Compound	Symmetry	System	Method	Remark	Result
HfMnCu2S4	Cc	Cu monovacancy, at the allowed chemical potentials that minimize its formation energy	ML-r2SCAN with HSE06 band edges	further charges may be stable	defect formation energy of the -1 charge state for EF at the valence band edge 1.07 eV
VNdBa2O6	C2/m	-	ML-r2SCAN shifted to the HSE06 gap	-	refractive index extrapolated to infinite wavelength 2.21